Machine-learning estimates.

[ML-r2SCAN+U shifted to the HSE06 gap] ScMoO4 (space group C2/c): threshold energy for direct absorption of 10 per micrometer = 3.32 eV